# Estimates from a network trained on simulations for possibly hypothetical materials

Calculations on tetragonal Dy<sub>2</sub>Co<sub>5</sub>B<sub>5</sub>Pd<sub>3</sub> in No. 129 with ML-r2SCAN+rVV10 yield a plasma frequency ω<sub>p</sub> of 3.06 eV.

With ML-r2SCAN with HSE06 band edges, we obtain for a film of Nb<sub>3</sub>Au<sub>2</sub> on diamond (111) (remark: this method failed a lab check) an electron Schottky barrier of 4.03 eV.